formula  space group  functional  absorptive part of the interband relative permittivity at 1.5 eV
HgVTaC  P-3m1, trigonal  ML-r2SCAN meta-GGA  28.6
Nb3Rh4Ge  Pmma  ML-r2SCAN meta-GGA  39.8
NiTi8  I4/mmm, tetragonal  ML-r2SCAN meta-GGA  27.5
TiLa3Sb5  P63/mcm, hexagonal  ML-r2SCAN+rVV10  18.9
La2Zr2SiSnIr4  I-4m2, tetragonal  ML-r2SCAN meta-GGA  16.8
Pt9InHf2  P4/mmm  ML-r2SCAN meta-GGA  28.4
Au2In2ZnMg5  P4/mbm, tetragonal  ML-r2SCAN meta-GGA  29.2
WScFeAg  F-43m  ML-r2SCAN meta-GGA  28.5
In5Ag4Cr2  Immm, orthorhombic  ML-r2SCAN meta-GGA  34.4
Ir9HfMg2  P4/mmm, tetragonal  ML-r2SCAN meta-GGA  41.1
Re5Sb6Cr  Immm, orthorhombic  ML-r2SCAN meta-GGA  22.4
BaMnSi  P63/mmc  ML-r2SCAN meta-GGA  14.3
In4Cu  Im-3m, cubic  ML-r2SCAN meta-GGA  31.6
ZnRu  P4/nmm, tetragonal  ML-r2SCAN meta-GGA  36.7
AlTi4GeC2  P-6m2, hexagonal  ML-r2SCAN meta-GGA  21.4
Pt2Mg3Sc3  P-62m, hexagonal  ML-r2SCAN meta-GGA  22.9
SnGa3Pt4Sc2  P63/mmc, hexagonal  ML-r2SCAN meta-GGA  22.1
ZnCuPd2Zr4  R-3m, rhombohedral  ML-r2SCAN meta-GGA  18.1
Y2AlCu3Ge2Sb4Rh  P4mm, tetragonal  ML-r2SCAN meta-GGA  25.4
Mg5Au4Al  P4/mmm  ML-r2SCAN meta-GGA  28.3
Y3Mg3Ge2Cu  P-62m, hexagonal  ML-r2SCAN meta-GGA  25.5
Te6IrSi2  P-62m, hexagonal  ML-r2SCAN meta-GGA  11.1
Nb5Te2  I4/mmm, tetragonal  ML-r2SCAN+rVV10  26.3
SrAgAl3  Pm-3m  ML-r2SCAN meta-GGA  27.1
Ta3HfN2  P-3m1, trigonal  ML-r2SCAN meta-GGA  24.0
Y2MgSbGa2  P2/m, monoclinic  ML-r2SCAN meta-GGA  20.3
FeCu3Se8  R-3, rhombohedral  ML-r2SCAN meta-GGA  10.8
In2AlCo3  P4/mmm, tetragonal  ML-r2SCAN meta-GGA  20.6
GaPd2IrSr  P4/mmm, tetragonal  ML-r2SCAN meta-GGA  23.2
SnGd  Pnma, orthorhombic  ML-r2SCAN meta-GGA  14.7
Zn2AcSr  Fm-3m, cubic  ML-r2SCAN meta-GGA  17.2
Sr3PdMn2  P1  ML-r2SCAN meta-GGA  15.3